Rough figures, taken from calculations and perturbed at random.

Checked the approximate r²SCAN bulk-to-interface segregation energy ΔE_seg (In0.5Ga0.5P bulk reference) for Sn in place of Ga or In at the interface of In0.5Ga0.5P on GaAs(001) (1.56×10¹⁴ per cm²) and got -0.1 eV.
The approximate r²SCAN functional places the bulk-to-interface segregation energy ΔE_seg (Si0.75Ge0.25 bulk reference) for a substitutional Al impurity (Ge or Si site) at the Si0.75Ge0.25-on-Si(001) interface (0.84×10¹⁴ cm⁻²) (remark: the alloy is an ordered stand-in) at about 0.05 eV.
The approximate HSE result for the bulk-to-interface segregation energy ΔE_seg (GaN bulk reference) of substitutional Sn on the Ga or In site at the In0.25Ga0.75N/GaN(0001) heterointerface (2.85×10¹⁴ cm⁻²) is -0.21 eV.
Approximate HSE | Na as an interstitial at the interface of Si0.75Ge0.25 on Si(001) (1.69×10¹⁴ per cm²) (remark: the alloy is an ordered stand-in) | bulk-to-interface segregation energy ΔE_seg (Si0.75Ge0.25 bulk reference) | about -0.03 eV
What does approximate r²SCAN give for the bulk-to-interface segregation energy ΔE_seg (Si0.5Ge0.5 bulk reference) of S in place of Ge or Si at the interface of Si0.5Ge0.5 on Ge(001) (1.55×10¹⁴ per cm²) (remark: the alloy is an ordered stand-in)? 0.07 eV.
Approximate HSE predicts the bulk-to-interface segregation energy ΔE_seg (GaAs bulk reference) for Cu in an interfacial interstitial site of the GaAs/Ge(001) heterostructure (1.55×10¹⁴ cm⁻²) (remark: another sort of site lies lower) to be about -0.3 eV.
Applied to C in place of As at the interface of Al0.5Ga0.5As on GaAs(001) (0.78×10¹⁴ per cm²), approximate r²SCAN gives the bulk-to-interface segregation energy ΔE_seg (Al0.5Ga0.5As bulk reference) as about -0.12 eV.
At the approximate r²SCAN level, the bulk-to-interface segregation energy ΔE_seg (Si0.75Ge0.25 bulk reference) for H in an interfacial interstitial site of the Si-on-Si0.75Ge0.25(001) heterostructure (0.83×10¹⁴ cm⁻²) (remark: the alloy is an ordered stand-in) is about -0.1 eV.
For the interfacial segregation energy (Si bulk reference) for As_Ge or As_Si at the interface between Si and the Si0.75Ge0.25(001) substrate (1.66×10¹⁴ cm⁻²) (remark: the alloy is an ordered stand-in), the approximate r²SCAN value is about -0.06 eV.
The value we adopt for the approximate r²SCAN bulk-to-interface segregation energy ΔE_seg (Si0.5Ge0.5 bulk reference) of Te in place of Ge or Si at the interface of Si0.5Ge0.5 on Si(110) (0.6×10¹⁴ per cm²) (remark: the alloy is an ordered stand-in) is about 0.0 eV.
The value we adopt for the approximate r²SCAN bulk-to-interface segregation energy ΔE_seg (GaAs bulk reference) of H as an interstitial at the interface of Al0.5Ga0.5As on GaAs(001) (1.56×10¹⁴ per cm²) is about -0.04 eV.
System: the S-on-As substitutional defect at the interface of Al0.5Ga0.5As on (001)-oriented GaAs (0.78×10¹⁴ cm⁻²); functional: approximate r²SCAN; bulk-to-interface segregation energy ΔE_seg (Al0.5Ga0.5As bulk reference): 0.03 eV.
If you need the bulk-to-interface segregation energy ΔE_seg (GaAs bulk reference) for Se in place of As at the interface of In0.25Ga0.75As on GaAs(001) (0.78×10¹⁴ per cm²), approximate r²SCAN gives about -0.17 eV.
Applied to a substitutional Sn impurity (Ge or Si site) at the Si0.5Ge0.5-on-Si(111) interface (0.65×10¹⁴ cm⁻²) (remark: the alloy is an ordered stand-in), approximate r²SCAN gives the bulk-to-interface segregation energy ΔE_seg (Si0.5Ge0.5 bulk reference) as about -0.1 eV.
For Si0.5Ge0.5 on Ge(001) with a substitutional Sb impurity (Ge or Si site) at the interface (0.78×10¹⁴ cm⁻²) (remark: the alloy is an ordered stand-in), we find the approximate r²SCAN bulk-to-interface segregation energy ΔE_seg (Si0.5Ge0.5 bulk reference) to be 0.07 eV.
Here the bulk-to-interface segregation energy ΔE_seg (GaAs bulk reference) for the Bi-on-As substitutional defect at the interface of Al0.5Ga0.5As on (001)-oriented GaAs (0.78×10¹⁴ cm⁻²) is given by approximate r²SCAN as 0.1 eV.
The approximate r²SCAN number for the bulk-to-interface segregation energy ΔE_seg (In0.5Ga0.5P bulk reference) of substitutional N on the As or P site at the In0.5Ga0.5P/GaAs(001) heterointerface (1.56×10¹⁴ cm⁻²) is 0.01 eV.
